Surrogate-model predictions

Q: What does ML-predicted HSE06 hybrid DFT give for the O<sub>Si</sub>-F<sub>C</sub> complex in 4H-SiC?
A: The E<sub>b</sub> (neutral pair from neutral constituents, positive if bound) is 3.73 eV.

Task: estimate the ML-HSE06 hybrid DFT result for the Zn<sub>Ga</sub>-I<sub>O</sub> complex in monoclinic ZnGaInO<sub>4</sub> in P2/m (long-range-ordered alloy).
Answer: E<sub>b</sub> (neutral pair from neutral constituents, positive if bound) 3.2 eV

Task: estimate the ML-predicted HSE06 hybrid DFT result for the Na<sub>In</sub>-C<sub>As</sub> complex in CuAu-I ordered In<sub>0.5</sub>Ga<sub>0.5</sub>As in P-4m2 (long-range-ordered alloy).
Answer: E<sub>b</sub> (neutral pair from neutral constituents, positive if bound) 0.38 eV

Q: What does ML-estimated HSE06 hybrid DFT give for Si on Ga's site next to interstitial Cu in wurtzite GaN in P63mc?
A: The E<sub>b</sub> ((Si<sub>Ga</sub>–Cu<sub>i</sub>)<sup>+3</sup> from Si<sub>Ga</sub><sup>+1</sup> + Cu<sub>i</sub><sup>+2</sup>, positive if bound) is -1.01 eV.

Q: What does ML-HSE06 hybrid DFT give for the N<sub>i</sub>-Ca<sub>Si</sub> complex in α-quartz SiO<sub>2</sub>?
A: The E<sub>b</sub> ((Ca<sub>Si</sub>–N<sub>i</sub>)<sup>+3</sup> from Ca<sub>Si</sub><sup>+1</sup> + N<sub>i</sub><sup>+2</sup>, positive if bound) is 1.86 eV.

Task: estimate the ML-predicted HSE06 hybrid DFT result for the Be<sub>i</sub>-O<sub>Si</sub> complex in tetragonal HfSiO<sub>4</sub> in I4<sub>1</sub>/amd.
Answer: E<sub>b</sub> (Fermi level in the middle of the gap, positive if bound) 3.05 eV

Task: estimate the ML-HSE06 hybrid DFT result for the H<sub>i</sub>-Ga<sub>Al</sub> complex in AlN.
Answer: E<sub>b</sub> ((Ga<sub>Al</sub>–H<sub>i</sub>)<sup>-1</sup> from Ga<sub>Al</sub><sup>0</sup> + H<sub>i</sub><sup>-1</sup>, positive if bound) 0.06 eV

Q: What does surrogate HSE06 hybrid DFT give for the Se<sub>C</sub>-Al<sub>C</sub> complex in diamond (C)?
A: The E<sub>b</sub> (neutral pair from neutral constituents, positive if bound) is 3.6 eV.